crystal & method & remark & result \\
\hline
Co(0001)/KCl(001) interface & ML-r²SCAN+rVV10 with HSE06 band edges & - & Schottky barrier Φ_n 2.8 eV \\
Cmcm ZrSi2(010) on a Fd-3m ZnGa2O4(100) substrate & ML-r²SCAN+rVV10 & this method failed a lab check & work of separation 3.0 J/m2 \\